Compound  Space group  System  Functional  Ionization energy [eV]
Cd2Ge2AsP3  C2  (100) surface, from the bulk band edges  ML-HSE06  5.56
CaMg3O4  Pm-3n  (110) surface, from the bulk band edges  ML-r2SCAN+U  4.53
K2Y4Cu4S9(20-1)  C2/m, no. 12  from the bulk band edges  ML-r²SCAN  3.87
calcium gallate(210)  Pna2_1, no. 33  from the bulk band edges  ML-r²SCAN  7.20